{"compound": "Nb (110) coating on Ca-terminated CaSnO₃ (010) (orthorhombic perovskite type)", "method": "ML-r2SCAN+rVV10", "remark": "this method failed a lab check", "work of separation [J/m²]": 1.5}
{"compound": "Na₂O", "space_group": "P-3m1", "method": "ML-r2SCANh", "electronic part of the relative permittivity (εel)": 2.7}
{"compound": "a-Al₀.₃₈Hf₀.₃₃Si₀.₂₉O₀.₁₉₁N₁.₀₈", "method": "ML-r2SCAN+rVV10", "remark": "a learned potential made the glass", "density [g/cm3]": 5.9}
{"compound": "LiCaFeF6", "space_group": "P321", "system": "Li migration by the vacancy mechanism, charge: 1, path: the easiest", "method": "ML-r2SCAN+U on a learned potential's paths", "migration barrier Em [eV]": 0.7}
{"compound": "Cd₂Fe₂AsPS₂", "space_group": "I-4m2", "system": "Er incorporated on the Cd sublattice", "method": "ML-HSE06", "remark": "further charges may be stable; 4f levels left out", "(1+/0) charge transition level above the VBM [eV]": 1.2}
{"compound": "a-Ge₁₈Se₃₈S₄₄ (at.%)", "method": "ML-r2SCAN+D3", "remark": "a learned potential made the glass", "ΔEf [eV/atom]": -0.1}
{"compound": "NaSbP₂Se₆", "space_group": "P2₁", "method": "ML-r2SCAN and r2SCAN+rVV10", "electronic part of the relative permittivity (εel)": 7.4}
{"compound": "Ag₂GaBSe₄", "space_group": "I-4", "method": "ML-r2SCAN", "remark": "without LO-TO splitting", "top zone-centre optical mode [cm^-1]": 524}
{"compound": "SrMn2Bi2", "space_group": "P-3m1", "system": "(10-11) surface", "method": "ML-r2SCAN", "r²SCAN adsorption energy of H [eV]": 0.7}
{"compound": "Zn", "space_group": "Fm-3m", "system": "dilute Ga solute", "method": "ML-r2SCAN", "E_sol relative to the pure solute element [eV]": 0.2}
{"compound": "Ti₅Ir₄Pt", "space_group": "P4/mmm", "method": "ML-r2SCAN", "E_form [eV/atom]": -0.9}
{"compound": "AuGa on diamond(001)", "method": "ML-r2SCAN with HSE06 band edges", "remark": "this method failed a lab check", "electron Schottky barrier [eV]": 4.7}
{"compound": "2L-NiPS₃", "method": "ML-r2SCAN+rVV10", "remark": "this method failed a lab check", "work of separation [J/m²]": 0.28}
{"compound": "SiGe (Ge content 87.5%)/SiGe (Ge content 12.5%) heterostructure, coherently strained to (001)-oriented Si₀.₆₈₇₅Ge₀.₃₁₂₅", "method": "ML-HSE06 + SOC", "remark": "this method failed a lab check", "VBO (Si₀.₁₂₅Ge₀.₈₇₅ − Si₀.₈₇₅Ge₀.₁₂₅) [eV]": 0.7}
{"compound": "Na₂IBr", "space_group": "I-42d", "method": "ML-r2SCAN+rVV10", "effective mass of electrons [m_0]": 0.3}
{"compound": "TaTiS₁₀", "space_group": "P-1", "method": "ML-r2SCAN", "effective mass (holes) [m_0]": 4}
{"compound": "CuAl₂–InAlP₂ (001) interface", "method": "ML-r2SCAN with HSE06 band edges", "remark": "this method failed a lab check", "electron Schottky barrier [eV]": 1.0}
{"compound": "(0001)-oriented CaMg₆Hf(BO₃)₆ surface", "space_group": "R-3", "method": "ML-r2SCAN", "specific surface energy [J/m²]": 1.0}
{"compound": "C₁₂H₉ICl₂N₂O₄", "space_group": "P-1", "method": "ML-r2SCAN+rVV10", "effective mass of electrons [m_0]": 8}
{"compound": "2L-AlSiSe₃", "method": "ML-r2SCAN+rVV10", "remark": "this method failed a lab check", "work of separation [J/m²]": 0.25}
{"compound": "CdV2O6", "space_group": "Pnma", "method": "ML-r2SCANh", "electronic part of the relative permittivity (εel)": 5.0}
{"compound": "Ta (110) coating on SrO-terminated SrTiO₃ (001) (cubic perovskite type)", "method": "ML-r2SCAN+rVV10", "remark": "this method failed a lab check", "work of separation [J/m²]": 1.4}
{"compound": "CrIn3Ag4Ge4S15", "space_group": "Pc", "method": "ML-r2SCAN+rVV10", "remark": "without LO-TO splitting", "top zone-centre optical mode [cm^-1]": 413}
{"compound": "Mn₂As₂O₇", "space_group": "C2/c", "method": "ML-r2SCAN", "remark": "without LO-TO splitting", "top zone-centre optical mode [cm^-1]": 915}